Estimated by a model fitted to DFT

Task: estimate the estimated r2SCAN+rVV10 result for LiTl (100)/TmAu (100).
Answer: work of interfacial separation 2.25 J/m2

Q: What does estimated r2SCAN+rVV10 give for hexagonal YSi$_2$ (11$\bar{2}$0)/Mo$_3$Ge (111)?
A: The work of interfacial separation is 3.64 J/m2.

Task: estimate the estimated r2SCAN+rVV10 result for GaAs (110)/Cu$_3$TaS$_4$ (110).
Answer: work of interfacial separation 0.83 J/m2

Q: What does estimated r2SCAN+rVV10 give for BeS (110)/LaYO$_3$ (001)?
A: The work of interfacial separation is 1.69 J/m2.

Q: What does estimated r2SCAN+rVV10 give for Fd-3m Pd13Te3(111) on Pm-3m AuZn(110)?
A: The work of interfacial separation is 2.97 J/m2.

Task: estimate the estimated r2SCAN+rVV10 result for Na$_2$Se (110)/TiNiSn (110).
Answer: work of interfacial separation 1.09 J/m2

Task: estimate the estimated r2SCAN+rVV10 result for Ti$_3$O (10$\bar{1}$1)/YNi$_2$ (100).
Answer: work of interfacial separation 3.67 J/m2

Q: What does estimated r2SCAN+rVV10 give for CoSi (100)/Ru$_2$B$_3$ (10$\bar{1}$0)?
A: The work of interfacial separation is 3.88 J/m2.

Q: What does estimated r2SCAN+rVV10 give for the Ti (0001)/TiO2-terminated SrTiO$_3$ (001) interface (remark: this method failed a lab check: a work of adhesion's change between two substrates)?
A: The work of separation (WoS) is 3.26 J/m2.

Task: estimate the estimated r2SCAN+rVV10 result for TiTe$_2$ (0001)/PdHg (111).
Answer: work of interfacial separation 1.08 J/m2

Q: What does estimated r2SCAN+rVV10 give for Fm-3m La(111) on Pm-3m ZrIr3(111)?
A: The work of interfacial separation is 3.67 J/m2.

Q: What does estimated r2SCAN+rVV10 give for I-4 Zr3Te(110) on Pm-3m YB6(110)?
A: The work of interfacial separation is 4.66 J/m2.